Surrogate-model predictions

- Hf3AlN(001) (Cmcm) on top of Pd(100) (Fm-3m): ML-predicted r²SCAN+rVV10 work per unit area to separate the interface into two free surfaces 5.16 J/m^2